Machine-learning estimates, not calculations

compound & theory & remark & work of separation W_sep [J/m²] \\
\hline
NbRh3(111)/KI(110) & surrogate r²SCAN+rVV10 & this method failed a lab check: work of separation & 0.86 \\
YSi(010)/Ga2AsP(100) [zincblende (110)] & surrogate r²SCAN+rVV10 & this method failed a lab check: work of separation & 1.57 \\